At the ML-r2SCAN meta-GGA level, a-TeO₂-Nb₂O₅-SiO₂ (molar ratio 65.9:22:12.2) (remark: a learned potential made the glass) shows a low-frequency dielectric constant of 21.7. At the ML-r2SCAN meta-GGA level, an YRh contact on In₂AsP(110) shows an interface energy of -0.59 J/m^2. At the ML-r2SCAN+D3 level, amorphous Ge31As19Si8S42 (remark: a learned potential made the glass) shows a formation energy per atom of -0.19 eV per atom. At the ML-r2SCAN+rVV10 level, C₁₄H₁₂IMnP₁₁ [P2₁] shows a bulk modulus B of 15.6 GPa. According to ML-HSE06+SOC, a Hg₀.₆₈₇₅Zn₀.₃₁₂₅S/In₀.₅Al₀.₃₁₂₅Ga₀.₁₈₇₅P heterostructure on a (001) GaAs substrate (remark: this method failed a lab check) has a ΔE_v (Hg₀.₆₈₇₅Zn₀.₃₁₂₅S relative to In₀.₅Al₀.₃₁₂₅Ga₀.₁₈₇₅P) of -0.15 eV. According to ML-r2SCAN+rVV10 with HSE06 band edges, Pnma CaSc2O4(001) on P31c Ge3N4(10-10) has a ΔE_v (CaSc₂O₄ relative to Ge₃N₄) of -1.33 eV. At the ML-r2SCAN meta-GGA level, As₃BrO₆Pb₂ [P2₁/m] shows an enthalpy of formation of -1.33 eV per atom. According to ML-r2SCAN+rVV10, the (101) surface of SrPt2Sb2 [C2/m] has a γ_surf of 0.80 J/m^2. At the ML-r2SCAN meta-GGA level, BCo₂Zn [C2/m] shows a bulk modulus B of 189 GPa. According to ML-r2SCAN meta-GGA, NiGa3 [P63/mmc] has a rigidity modulus of 34.2 GPa. At the ML-r2SCAN with HSE06's shift level, a-TeO₂-La₂O₃ (molar ratio 79.5:20.5) (remark: a learned potential made the glass; this method failed a lab check) shows an estimated E_g (Tauc) of 3.79 eV. According to ML-r2SCAN+rVV10, CsPrTeCl2 [Pnma] has an enthalpy of formation of -2.25 eV per atom. According to ML-r2SCAN meta-GGA, GeHfK₄N₈W₂ [Pmn2₁] has an estimated bandgap energy of 2.41 eV. According to ML-r2SCAN meta-GGA, K2BaF4 [Pnma] has an electron effective mass of 0.58 m₀. According to ML-r2SCAN+rVV10, NaS₄SrTa [P2₁/m] has an electron effective mass of 1.26 m₀. At the ML-HSE06 with spin-orbit coupling where it matters, averaged at 300 K, over all directions level, Ge₃Hg₂Ni₆Se₃SiTe₉ [P1] shows a HSE06 mean hole effective mass m_h* of 0.57 m₀. At the ML-r2SCAN+rVV10 level, Cu₂CdSnS₄(103)/Ag₃AsS₄(010) (remark: this method failed a lab check) shows a work of interfacial separation of 0.66 J/m^2. According to ML-r2SCAN meta-GGA, As₃O₉Ru [P-1] has a hole effective mass of 9.0 m₀. According to an ML model of a dielectric-dependent hybrid+SOC, a Ba₀.₅Pb₀.₅SnO₃/PbSnO₃ heterostructure on a (001) K₀.₅Ag₀.₅SbO₃ substrate (remark: this method failed a lab check) has a ΔE_v (Ba₀.₅Pb₀.₅SnO₃ relative to PbSnO₃) of -0.34 eV. According to ML-r2SCAN with HSE06 band edges, a Ti₂Pd₃ contact on β-Ga₂O₃(100) (remark: this method failed a lab check) has an n-type Schottky barrier height of 0.24 eV. At the ML-r2SCAN+U level, CrO₅Ta [Pnma] shows an estimated bandgap energy of 0.45 eV. At the ML-r2SCAN+rVV10 level, a bilayer of Sb₂Se₃ (remark: this method failed a lab check) shows an interlayer separation energy of 0.302 J/m^2. According to ML-r2SCAN meta-GGA, calcium silicon nitride [Cmce] has a high-frequency dielectric constant of 4.57. At the ML model of a learned potential level, a-SiO₂-Sc₂O₃ (molar ratio 78.8:21.2) shows a density of 2.65 g cm⁻³. At the ML-HSE06+SOC level, an InAs/In₀.₆₂₅Al₀.₃₇₅P₀.₃₇₅Sb₀.₆₂₅ heterostructure on a (001) InP substrate (remark: this method failed a lab check) shows a ΔE_v (InAs relative to In₀.₆₂₅Al₀.₃₇₅P₀.₃₇₅Sb₀.₆₂₅) of -0.34 eV. At the ML-rev-vdW-DF2 level, Ba7ZrInAsP [P21/m] shows an estimated bandgap energy of 0.00 eV. At the ML-r2SCAN+rVV10 with HSE06 band edges level, InN(11-20) grown on Ge(110) shows a ΔE_v (InN relative to Ge) of -1.43 eV. According to an ML model of the study of adsorption in HSE06 (starting from r2SCAN's structures), a (11-21)-oriented surface of CoNdSn [P-62m] has a hybrid-DFT (HSE06) adsorption energy for *Cl of -2.33 eV. According to ML-r2SCAN+rVV10 with HSE06 band edges, a TaB₂(10-12)/hexagonal BN(0001) stack (remark: this method failed a lab check) has an n-type Schottky barrier height of 1.92 eV. At the ML-r2SCAN+rVV10 with HSE06 band edges level, the Pb(110)/1L WSi₂N₄ contact (remark: this method failed a lab check) shows an n-type Schottky barrier height of 0.63 eV. According to ML-r2SCAN+rVV10 with HSE06 band edges, ThO₂(111) grown on Te(10-10) has a ΔE_v (ThO₂ relative to Te) of -2.27 eV. At the ML-r2SCAN meta-GGA level, Mg₂P₃ [Pnnm] (remark: without LO-TO splitting) shows a highest optical phonon frequency at Γ of 476 cm^-1.